Estimates, from a fitted model

For each compound: ML-estimated band gap [electron-volts]; ML-estimated formation enthalpy [eV/atom]
Na4MgSi0.86Ge1.14Se6, 2.52 -1.1
K2InGaSe4, 2.58 -1.1
RbAgTe [P4/nmm], 1.40 -0.71
Sr7(SiS3)5, 3.87 -1.7
CsAl0.29W1.71O6, 3.44 -2.4
C4S2FN2Cl, 3.03 0.04
Pb0.95Zn0.05Se, 0.30 -0.50
Be2La1.95Sr0.05O5, 5.65 -3.5